ML estimates for real and hypothetical materials (not simulated directly):

We ran ML-DFT (r2SCAN) on the neutral Pt vacancy in YPtNi (P-6m2) (Pt-rich) and found that its defect formation energy is 2.2 eV.
When the neutral K vacancy in YKGe (Pnma) (K-rich) is calculated with ML-DFT (r2SCAN), the defect formation energy is 1.0 eV.
When the neutral N vacancy in Zr6PdN (P2/m) (N-rich) is calculated with ML-DFT (r2SCAN), the defect formation energy is 4.3 eV.
We ran ML-DFT (r2SCAN) on a neutral Sc vacancy in Zn4InScO7 (P63/mmc) (Sc-rich) and found that its defect formation energy is 13.6 eV.
When the neutral Ti vacancy in TiO2 (Pnma) (Ti-rich) is calculated with ML-r²SCAN+U, the defect formation energy is 13.3 eV.
We ran ML-DFT (r2SCAN) on the neutral Ag vacancy in Ag2CuSnS4 (P-42m) (Ag-rich) and found that its defect formation energy is 1.1 eV.
We ran ML-DFT (r2SCAN) on a neutral P vacancy in Ti16BP7N (P2) (P-rich) and found that its defect formation energy is 4.3 eV.
We ran ML-DFT (r2SCAN) on the neutral O vacancy in H4Al3Ti3O12I (P-43n) (O-rich) and found that its defect formation energy is 5.2 eV.
When the neutral P vacancy in NaCrP2S7 (C2) (P-rich) is calculated with ML-DFT (r2SCAN), the defect formation energy is 2.7 eV.
When the neutral Np vacancy in NpAsSe (Cmcm) (Np-rich) is calculated with ML-r²SCAN+rVV10, the defect formation energy is 4.9 eV.
When the neutral O vacancy in LiMgAl4Os6O16 (C222_1) (O-rich) is calculated with ML-DFT (r2SCAN), the defect formation energy is 4.4 eV.
We ran ML-DFT (r2SCAN) on the neutral O vacancy in Sr3Ti2O6 (Immm) (O-rich) and found that its defect formation energy is 6.1 eV.